Machine-learning estimates, not calculations

tetragonal ZrO2, vacancy-mediated N_O (V_O partner) [+1] by estimated HSE06 => hopping barrier for long-range diffusion 1.21 eV
SiC, C-site S with an adjacent C vacancy, q = -2, 3C by ML-predicted r2SCAN => migration barrier 4.37 eV
TiO2 (I41/amd), Te migration by the interstitial mechanism, anatase, charge 0 by ML-r2SCAN => migration enthalpy 0.99 eV